{"formula": "SnY3", "sg": "P6_3/mmc", "xc": "ML-DFT (r2SCAN)", "mean linear CTE at room temperature [10⁻⁶/K]": 11.5}
{"formula": "Rb2PtHg", "sg": "Fm-3m", "xc": "ML-r2SCAN, quasi-harmonic to first order", "average linear CTE at room temperature (r2SCAN) [10⁻⁶/K]": 30.4}
{"formula": "Co4Pt3Sb", "sg": "R-3m", "xc": "ML-r2SCAN, quasi-harmonic to first order", "average linear CTE at room temperature (r2SCAN) [10⁻⁶/K]": 13.8}
{"formula": "Ir2BN", "sg": "P-6m2", "xc": "ML-r2SCAN, quasi-harmonic to first order", "average linear CTE at room temperature (r2SCAN) [10⁻⁶/K]": 6.1}
{"formula": "RhInZnO4", "sg": "R3m", "xc": "ML-r2SCAN, quasi-harmonic to first order", "average linear CTE at room temperature (r2SCAN) [10⁻⁶/K]": 5.1}
{"formula": "Y3Pt7Ga4", "sg": "Cmmm", "xc": "ML-DFT (r2SCAN)", "mean linear CTE at room temperature [10⁻⁶/K]": 10.8}
{"formula": "Sc2Ga5Co4SiB4", "sg": "P1", "xc": "ML-DFT (r2SCAN)", "mean linear CTE at room temperature [10⁻⁶/K]": 10.0}
{"formula": "Ga3CoSr4", "sg": "Pmm2", "xc": "ML-r2SCAN, quasi-harmonic to first order", "average linear CTE at room temperature (r2SCAN) [10⁻⁶/K]": 17.1}
{"formula": "Pd32Sn3In4Mg12", "sg": "Cmcm", "xc": "ML-DFT (r2SCAN)", "mean linear CTE at room temperature [10⁻⁶/K]": 14.0}
{"formula": "Sr2AlH10IrPd", "sg": "Pnma", "xc": "ML-r2SCAN, quasi-harmonic to first order", "average linear CTE at room temperature (r2SCAN) [10⁻⁶/K]": 19.2}
{"formula": "ZnSr3O4", "sg": "P4/mmm", "xc": "ML-DFT (r2SCAN)", "mean linear CTE at room temperature [10⁻⁶/K]": 15.6}
{"formula": "Ca6Al12NiAg2Rh12", "sg": "Immm", "xc": "ML-r2SCAN, quasi-harmonic to first order", "average linear CTE at room temperature (r2SCAN) [10⁻⁶/K]": 10.3}
{"formula": "Ba7Cl2F12", "sg": "P-6", "xc": "ML-r2SCAN, quasi-harmonic to first order", "average linear CTE at room temperature (r2SCAN) [10⁻⁶/K]": 22.0}
{"formula": "Ti11O14", "sg": "C2/m", "xc": "ML-DFT (r2SCAN)", "mean linear CTE at room temperature [10⁻⁶/K]": 7.3}
{"formula": "Hf3Cd32Sb4Te30Pd6", "sg": "I-43m", "xc": "ML-r2SCAN, quasi-harmonic to first order", "average linear CTE at room temperature (r2SCAN) [10⁻⁶/K]": 6.4}
{"formula": "Pd3S", "sg": "Cmcm", "xc": "ML-DFT (r2SCAN)", "mean linear CTE at room temperature [10⁻⁶/K]": 11.9}
{"formula": "SrGa2O4 (strontium gallate)", "sg": "Pbcm", "xc": "ML-r2SCAN, quasi-harmonic to first order", "average linear CTE at room temperature (r2SCAN) [10⁻⁶/K]": 7.9}
{"formula": "NiCoLa4", "sg": "P2_1/m", "xc": "ML-r2SCAN, quasi-harmonic to first order", "average linear CTE at room temperature (r2SCAN) [10⁻⁶/K]": 8.8}
{"formula": "In2VY2C3N10", "sg": "Pnma", "xc": "ML-r2SCAN, quasi-harmonic to first order", "average linear CTE at room temperature (r2SCAN) [10⁻⁶/K]": 7.6}
{"formula": "SnBO3", "sg": "P6_322", "xc": "ML-r2SCAN, quasi-harmonic to first order", "average linear CTE at room temperature (r2SCAN) [10⁻⁶/K]": 5.0}
{"formula": "Ra2HfZrS6", "sg": "Fm-3m", "xc": "ML-r2SCAN, quasi-harmonic to first order", "average linear CTE at room temperature (r2SCAN) [10⁻⁶/K]": 10.9}
{"formula": "LiRhGa2", "sg": "Cmcm", "xc": "ML-r2SCAN, quasi-harmonic to first order", "average linear CTE at room temperature (r2SCAN) [10⁻⁶/K]": 16.6}
{"formula": "Al2MnPu", "sg": "Cmcm", "xc": "ML-r2SCAN, quasi-harmonic to first order", "average linear CTE at room temperature (r2SCAN) [10⁻⁶/K]": 15.2}
{"formula": "OGe2", "sg": "P6_222", "xc": "ML-DFT (r2SCAN)", "mean linear CTE at room temperature [10⁻⁶/K]": 13.2}